Estimates for ideal, clean interfaces

When P4/mbm Hf3Si2(111) on I41/amd YSi2(001) is calculated with ML-estimated r²SCAN+rVV10, the ideal work of separation is 3.09 J/m^2.

We ran ML-estimated r²SCAN+rVV10 on NdOBr(001) with a MnSb(10-10) overlayer (remark: this method failed a lab check: work of separation) and found that its ideal work of separation is 0.17 J/m^2.

When Hf2Te(100) with a Cu(100) overlayer is calculated with ML-estimated r²SCAN+rVV10, the ideal work of separation is 2.33 J/m^2.

When Im-3m Cr(100) on Fm-3m LaH2(111) is calculated with ML-estimated r²SCAN+rVV10, the ideal work of separation is 1.37 J/m^2.